# Machine-learning estimates for materials that may not exist (not calculations)

Calculations on Co2(PO4)Br in P21/m with ML-r²SCAN+U and HSE06 yield an index of refraction of 1.84.